The following values are all machine-learning estimates of the named functional's results, rather than calculations or measurements. Some random noise has been added.

The segregation energy (energy change on moving the dopant from inside the semiconductor to its most stable interface site) that ML-predicted r2SCAN assigns to HfMo2 (relaxed from COD 1522747) on SiGe(001) with a single N atom replacing Si at the interface (remark: an idealized interface) is -2.39 eV.
Using ML-predicted r2SCAN, we find that the interface segregation energy for the Nb interstitial located at the Si(001)/ZrOs (relaxed from COD 1523503) boundary (remark: an idealized interface) is -2.04 eV.
ML-predicted r2SCAN segregation energy (dopant energy at the best interface site minus that inside the semiconductor) for Mg at a site normally held by Si at the interface that Si(111) forms with WGe2 (MoSi2 type) (remark: an idealized interface): -3.6 eV.
Our ML-predicted r2SCAN estimate of the best-site segregation energy (interface minus semiconductor interior) for Bi on a host lattice site at the plane of contact between Pd3Pb and SiGe(001) (remark: an idealized interface) is -1.8 eV.
Based on ML-predicted r2SCAN, the segregation energy (energy change on moving the dopant from inside the semiconductor to its most stable interface site) for Ge substituting for Si at the junction of Nb2Se and Si(001) (remark: an idealized interface) is estimated at about 0.3 eV.
